Surrogate-model predictions

Within ML-HSE06, the P_O-Re_Hf complex in polar orthorhombic HfO2 (remark: shallow levels aren't counted) is found to have a transition level for +4/+2 relative to the VBM of 1.86 eV. A nearest-neighbor pair of a Li atom at an interstitial site and Au in place of one C atom in 4H-SiC was studied in estimated HSE06 (remark: shallow levels aren't counted), where its energy of the +1/0 transition above the valence band top equals 1.01 eV.